Values estimated by a neural network for known or invented materials.

Sc2Mn3Al21Fe8 [C2] | ML-r2SCAN | volume-normalised absorption cross-section of a small spherical particle in water over 400–700 nm 12.2 μm²/μm³
Al3 Hf3 Pt1 Sn2 [P-62m, #189] | ML-r2SCAN | volume-normalised absorption cross-section of a small spherical particle in water over 400–700 nm 11.9 μm²/μm³
ScTiZn2 [Fm-3m] | ML-r2SCAN | volume-normalised absorption cross-section of a small spherical particle in water over 400–700 nm 16.6 μm²/μm³
YAgAu [Pnma] | ML-r2SCAN | volume-normalised absorption cross-section of a small spherical particle in water over 400–700 nm 23.6 μm²/μm³
Al4 Ca1 Zn3 [P4/mmm, #123] | ML-r2SCAN | volume-normalised absorption cross-section of a small spherical particle in water over 400–700 nm 8.60 μm²/μm³
Cu4 Ni2 P5 Y1 [Pnma, #62] | ML-r2SCAN | volume-normalised absorption cross-section of a small spherical particle in water over 400–700 nm 15.7 μm²/μm³
Ga6 Mn1 [P4/mmm, #123] | ML-r2SCAN | volume-normalised absorption cross-section of a small spherical particle in water over 400–700 nm 7.54 μm²/μm³
SrIr6PAs3 [P-6m2] | ML-r2SCAN | volume-normalised absorption cross-section of a small spherical particle in water over 400–700 nm 9.9 μm²/μm³